Learned estimates of DFT results for materials that may not exist

ML-r2SCAN with HSE06 band edges predicts that N-site Si (Si_N) in Al17O21N3 (#1) (remark: further charges may be stable) has a (0/-1) acceptor level below the conduction band of 1.28 eV.